Crystal  Symmetry  System  Functional  Remark  Formation energy ΔEf with the Fermi level at the center of the bandgap [eV]
AgAuTeS3  P21/m  sulfur vacancy defect (v_S), Δμ at the growth limit of lowest defect ΔHf  ML-r2SCAN+rVV10 with HSE06 band edges  further charges may be stable  1.17